# Neural-network predictions for possibly hypothetical materials (not simulated directly)

ML-r2SCAN+rVV10 run on Fd-3m LuRh2(100) on Pnma TiSi(210) (remark: this method failed a lab check) finished: ideal work of separation = 3.57 J/m^2
ML-r2SCAN+rVV10 run on silver(111)/tantalum(V) nitride (001) (remark: this method failed a lab check) finished: ideal work of separation = 1.25 J/m^2
ML-r2SCAN+rVV10 run on calcium telluride (100)/gallium antimonide (111)A (remark: this method failed a lab check) finished: ideal work of separation = 0.58 J/m^2
ML-r2SCAN+rVV10 run on CoPt(101)/SrCaSn(101) (remark: this method failed a lab check) finished: ideal work of separation = 2.21 J/m^2
ML-r2SCAN+rVV10 run on zirconium oxysulfide (100)/lutetium niobate (010) (remark: this method failed a lab check) finished: ideal work of separation = 1.70 J/m^2
ML-r2SCAN+rVV10 run on silicon carbide (100) (F-43m)/silica(001) (P4_12_12) (remark: this method failed a lab check) finished: ideal work of separation = 3.25 J/m^2
ML-r2SCAN+rVV10 run on strontium hafnate (010)/manganese selenide (100) (remark: this method failed a lab check) finished: ideal work of separation = 1.61 J/m^2
ML-r2SCAN+rVV10 run on cobalt disilicide (111)/sodium bromide (100) (remark: this method failed a lab check) finished: ideal work of separation = 0.28 J/m^2
ML-r2SCAN+rVV10 run on aluminum nitride (11-20)/copper zinc silicon sulfide (110) (remark: this method failed a lab check) finished: ideal work of separation = 0.76 J/m^2
ML-r2SCAN+rVV10 run on lead zirconate (100)/aluminum arsenide (111)A, fit 3 (remark: this method failed a lab check) finished: ideal work of separation = 1.17 J/m^2
ML-r2SCAN+rVV10 run on strontium oxide (100)/BeThN2(01-12) (R-3m), fit 2 (remark: this method failed a lab check) finished: ideal work of separation = 0.98 J/m^2
ML-r2SCAN+rVV10 run on palladium(111)/AuSn4(001) (remark: this method failed a lab check) finished: ideal work of separation = 2.93 J/m^2
ML-r2SCAN+rVV10 run on tin monosulfide (100)/potassium oxide (111) (remark: this method failed a lab check) finished: ideal work of separation = 0.33 J/m^2
ML-r2SCAN+rVV10 run on NaMgAs(001)/cadmium cyanamide (01-12) (remark: this method failed a lab check) finished: ideal work of separation = 0.50 J/m^2
ML-r2SCAN+rVV10 run on copper zinc germanium sulfide (001)/copper indium telluride (001) (remark: this method failed a lab check) finished: ideal work of separation = 0.56 J/m^2
ML-r2SCAN+rVV10 run on Al5C3N(0001)/tetrapalladium sulfide (001) (remark: this method failed a lab check) finished: ideal work of separation = 2.35 J/m^2
ML-r2SCAN+rVV10 run on barium oxide (100)/cadmium uranate (010) (remark: this method failed a lab check) finished: ideal work of separation = 0.73 J/m^2
ML-r2SCAN+rVV10 run on tantalum hemicarbide (0001)/SrCaSi(100) (remark: this method failed a lab check) finished: ideal work of separation = 1.68 J/m^2
ML-r2SCAN+rVV10 run on Sb2Te2Se(0001)/cubic zinc sulfide (111)A, fit 2 (remark: this method failed a lab check) finished: ideal work of separation = 0.36 J/m^2
ML-r2SCAN+rVV10 run on trititanium aluminide (0001)/tantalum(V) nitride (001) (remark: this method failed a lab check) finished: ideal work of separation = 3.91 J/m^2
ML-r2SCAN+rVV10 run on Ti4O5(001)/zinc oxide (10-10) (remark: this method failed a lab check) finished: ideal work of separation = 1.88 J/m^2
ML-r2SCAN+rVV10 run on potassium hydride (100)/As2SO6(001) (remark: this method failed a lab check) finished: ideal work of separation = 0.34 J/m^2
ML-r2SCAN+rVV10 run on calcium orthostannate (101)/ScNiSb(100) (remark: this method failed a lab check) finished: ideal work of separation = 1.53 J/m^2
ML-r2SCAN+rVV10 run on nickel monosilicide (011)/rubidium oxide (111) (remark: this method failed a lab check) finished: ideal work of separation = 0.62 J/m^2
ML-r2SCAN+rVV10 run on zinc oxide (11-20)/titanium carbide (100) (remark: this method failed a lab check) finished: ideal work of separation = 1.90 J/m^2
ML-r2SCAN+rVV10 run on Fm-3m Cu(110) on Pnma GdGaO3(001), fit 3 (remark: this method failed a lab check) finished: ideal work of separation = 1.54 J/m^2
ML-r2SCAN+rVV10 run on PrCuS2(001)/magnesium sulfide (100) (remark: this method failed a lab check) finished: ideal work of separation = 0.58 J/m^2
ML-r2SCAN+rVV10 run on Si3Ge(112) [diamond structure (110)]/6H silicon carbide (10-10) (remark: this method failed a lab check) finished: ideal work of separation = 3.55 J/m^2
ML-r2SCAN+rVV10 run on P-3m1 Ta2C(0001) on C2/c Nb2O5(100) (remark: this method failed a lab check) finished: ideal work of separation = 3.62 J/m^2
ML-r2SCAN+rVV10 run on rhombohedral lanthanum aluminate (11-20)/orthorhombic barium titanate (010) (remark: this method failed a lab check) finished: ideal work of separation = 3.11 J/m^2
ML-r2SCAN+rVV10 run on P63/m Si3N4(0001) on I41/a BaWO4(101) (remark: this method failed a lab check) finished: ideal work of separation = 1.73 J/m^2
ML-r2SCAN+rVV10 run on tungsten carbide (11-20)/indium(110) (remark: this method failed a lab check) finished: ideal work of separation = 2.42 J/m^2